# Neural-network predictions for materials that may not exist

formula, functional, remark, hole barrier from the first layer into the second [eV]
GaSb/MgSe heterostructure on GaSb(001), ML-HSE06+SOC, this method failed a lab check, 2.30